Estimated by a model fitted to DFT

According to surrogate r2SCAN+rVV10, Au(110)/Pt$_2$Si$_3$(0001) has an ideal work of separation of 2.26 J/m2.
According to surrogate r2SCAN+rVV10, Fm-3m Pb(111) on P4/mbm Mo3B2(110) has an ideal work of separation of 2.6 J/m2.
At the surrogate r2SCAN+rVV10 level, R-3m KLuS2(10-11) on P-3m1 CaMg2N2(0001) shows an ideal work of separation of 0.38 J/m2.
At the surrogate r2SCAN+rVV10 level, Fm-3m LaTe(100) on P212121 Ag2SiO3(001) (remark: this method failed a lab check: work of separation) shows an ideal work of separation of 1.96 J/m2.